The following values are all machine-learning estimates of the named functional's results, rather than calculations or measurements. Some random noise has been added.

Estimated binding energy (positive if they attract) (between neutral defects) for Ga on Ge's site next to Si on O's site in rutile GeO2 (P42/mnm) (ML-HSE): 1.4 eV.
Question: For a nearest-neighbor Co(W)–Sb(Se) pair in 2H-tungsten diselenide (P63/mmc), what is the pair binding energy (> 0 is attractive) for neutral pair from neutral constituents in ML-HSE? Answer: about 0.5 eV.
Using ML-HSE, we find that the binding energy Eb (energy released on pairing) for neutral pair from neutral constituents for nitrogen substituting for oxygen paired with an interstitial iron atom in anatase titanium(IV) oxide (I4₁/amd) is 2.97 eV.
With ML-HSE, the Eb (neutral pair from neutral constituents, > 0 is attractive) for a vacancy on the O sublattice next to Sb replacing La in rhombohedral lanthanum aluminate (R-3c) is 0.67 eV.
The ML-HSE result for the complex binding energy for neutral defects (energy cost of separating the pair) of a complex of a Si atom occupying an O lattice site and a Ru atom occupying a Hf lattice site (Si_O–Ru_Hf) in monoclinic hafnium oxide is 3.8 eV.
The complex binding energy (energy cost of separating the pair) for neutral defects that ML-HSE assigns to a Ta-on-Ti substitution next to a Cl-on-O substitution in anatase TiO2 (I41/amd, No. 141) is 0.7 eV.
The ML-HSE prediction for the association energy (energy cost of separating the pair) for neutral pair from neutral constituents of a N–Na defect pair (Nᵢ–Naᵢ) in beta-gallium oxide is 3.00 eV.
